ML estimates

According to ML-HSE06 with spin–orbit coupling, Al₀.₁₈₇₅Ga₀.₈₁₂₅N/In₀.₁₂₅Al₀.₇₅Ga₀.₁₂₅N, (0001) orientation, at the in-plane lattice constant of Al₀.₆₈₇₅Ga₀.₃₁₂₅N (remark: this method failed a lab check) has a conduction band offset Ec(In₀.₁₂₅Al₀.₇₅Ga₀.₁₂₅N) − Ec(Al₀.₁₈₇₅Ga₀.₈₁₂₅N) of 0.22 eV.
According to ML-r2SCAN+rVV10, Pm-3m TmAu(110) on I-42d CuGaSe2(110) (remark: this method failed a lab check) has a work of separation W_sep of 1.76 J m⁻².
According to ML-r2SCAN+rVV10, Ba3Pd2P2 (space group Immm) has an estimated band gap of 0.00 eV.
According to ML-r2SCAN meta-GGA, Mo₅V₂(101̄3) surface (space group P6/mmm, No. 191) has a specific surface energy of 3.17 J m⁻².
At the ML-r2SCAN with HSE06 band edges level, Se on O's site in CaMoO4 (space group I41/a) (remark: further charges may be stable) shows a trap level Et − Ev (+1/0) of 1.95 eV.
According to ML-r2SCAN with HSE06 band edges, the N_O defect in anticotunnite Li₂O (remark: further charges may be stable) has a trap level Et − Ev (0/−1) of 2.60 eV.
According to ML-r2SCAN meta-GGA, Li3Sc3GaGe6Ir4 (space group P1) has a ΔHf of -0.69 eV/atom.
According to ML-HSE06 with spin–orbit coupling, In0.25Ga0.75As0.6875Sb0.3125/InAs0.25P0.75 on InAs(001) (remark: this method failed a lab check) has a conduction band offset Ec(InAs₀.₂₅P₀.₇₅) − Ec(In₀.₂₅Ga₀.₇₅As₀.₆₈₇₅Sb₀.₃₁₂₅) of 0.11 eV.
At the ML-HSE06, on the structure from r2SCAN level, Tl₄Zr₅O₁₂ (space group P3̄m1, No. 164) shows an ion-clamped dielectric constant from the HSE06 hybrid functional of 5.13.
At the ML-r2SCAN meta-GGA level, Sb2Ta2AlC3 (space group P63mc) shows a ΔHf of -0.25 eV/atom.
At the ML-r2SCAN+rVV10 level, the Si₃N₄(101̄0) (α-silicon nitride type)/Li(110) interface (remark: this method failed a lab check) shows a work of separation W_sep of 2.59 J m⁻².
At the ML-HSE06 hybrid DFT level, the Si_P defect in FeP₄ (space group P2₁/c, No. 14) (remark: further charges may be stable) shows a trap level Et − Ev (+1/0) of 0.38 eV.
According to ML-r2SCAN meta-GGA, the interface between Ir₃Be and a-Al₂O₃ (remark: a learned potential made the glass; this method failed a lab check) has a Φm,eff of 4.73 eV.
At the ML-r2SCAN+rVV10 level, the MgB-terminated aluminium diboride-structured MgB₂(101̄4)/TiAl(101) interface (remark: this method failed a lab check) shows a work of separation W_sep of 2.80 J m⁻².
According to ML-r2SCAN+U and HSE06, ErAlGeO₅ (space group Pbam, No. 55) has an optical dielectric constant of 3.50.
According to ML-r2SCAN meta-GGA, crystalline Ag3Cu on amorphous HfO2 (remark: a learned potential made the glass) has a work of adhesion Wad for rigid separation of 0.57 J m⁻².
At the ML-r2SCAN with HSE06 band edges level, Os on GaN(000-1) (remark: this method failed a lab check) shows an n-type SBH of 1.23 eV.
According to ML-r2SCAN with hybrid band edges, a-Ti₀.₆Ca₀.₄O₁.₆ on GaN (remark: a learned potential made the glass; this method failed a lab check) has a conduction-band offset ΔEc (barrier for electrons) of 1.20 eV.
At the ML-r2SCAN+rVV10 level, Mn2Sc2S5 (space group I-4) shows a bulk modulus K of 63 GPa.
According to ML-r2SCAN+rVV10, GeSiS₃ (space group R3̄, No. 148) (temperature: 300) has a mean κ_lat at 300 K with no phonon–isotope scattering (r2SCAN phonon BTE) of 4.4 W/(m K).
According to ML-r2SCAN meta-GGA, the Vac_La (q = 0) defect in LaGaO₃ (space group P2₁/c, No. 14) (La-rich growth conditions) has a formation enthalpy of 13.84 eV.
At the ML-r2SCAN+rVV10 level, MnIn₂FeCu₂Se₆ (space group P2₁/c, No. 14) shows a mean κ_lat at 300 K with no phonon–isotope scattering (r2SCAN phonon BTE) of 1.74 W/(m K).
According to ML-r2SCAN meta-GGA, the Vac_Mg (q = 0) defect in AgMgNbO₄ (space group Pnma, No. 62) (Mg-rich growth conditions) has a formation enthalpy of 7.62 eV.
According to ML-r2SCAN+rVV10 with HSE06 band edges, a La₂Zr₂O₇(110)/BaHBr(001) heterostructure has a valence band offset Ev(La₂Zr₂O₇) − Ev(BaHBr) of -0.81 eV.